According to ML-r2SCAN meta-GGA, Hf₃SrZn₄ (P4/mmm) has an elastic constant (C11) of 122 GPa.
At the ML-r2SCAN meta-GGA level, Ca₃Au₂Ge₄ (C2/m) shows a reflectance (633 nm) of 45.2 %.
According to ML-r2SCAN meta-GGA, SrPtGa₁₁ (Imm2) has an interband ε2 (1 eV) of 80.
According to ML-r2SCAN meta-GGA, Ta₃Ti (P2/m) has a states at the Fermi level of 1.25 per eV per atom.